Estimates for ideal, clean interfaces

hexagonal Ru2B3(10-11) deposited on tetragonal tin(101) | ML-r2SCAN+rVV10 | separation work: 2.44 J/m²
fcc silver(111) deposited on hexagonal strontium(10-11) | ML-r2SCAN+rVV10 | separation work: 1.56 J/m²
Pm-3m YbHg(100) on Fm-3m SrCl2(111) | ML-r2SCAN+rVV10 (remark: this method failed a lab check: work of separation) | separation work: 0.35 J/m²
orthorhombic LaAsTe(001) deposited on 4H silicon carbide (11-20) | ML-r2SCAN+rVV10 | separation work: 1.16 J/m²
molybdenum mononitride (10−11) with a cobalt(0001) overlayer | ML-r2SCAN+rVV10 (remark: this method has passed no lab check, and failed one on pairs that react) | ideal work of separation (W_sep): 3.41 J/m²
Fm-3m Ni(111) on I4/mcm Hf2Si(101) | ML-r2SCAN+rVV10 | separation work: 3.96 J/m²
fluorite thorium dioxide (111) deposited on rhombohedral bismuth telluride (0001) | ML-r2SCAN+rVV10 | separation work: 0.34 J/m²
α2-Ti3Al(20-21) deposited on β-PbF2(110) | ML-r2SCAN+rVV10 (remark: this method failed a lab check: work of separation) | separation work: 1.75 J/m²
L21 Co2FeAl(110) deposited on cubic beryllium sulfide (110) | ML-r2SCAN+rVV10 (remark: this method failed a lab check: work of separation) | separation work: 1.23 J/m²
B2 ErMg(110) deposited on cubic zirconium dodecaboride (110) | ML-r2SCAN+rVV10 | separation work: 4.17 J/m²
Cu3Au(111) on SrO(110) (rock salt structure) | ML-r2SCAN+rVV10 (remark: this method failed a lab check: a work of adhesion's change between two substrates) | ideal work of separation (W_sep): 1.25 J/m²
MoSi-terminated trimolybdenum silicide (001) with a gold(111) overlayer | ML-r2SCAN+rVV10 (remark: this method has passed no lab check, and failed one on pairs that react) | ideal work of separation (W_sep): 2.87 J/m²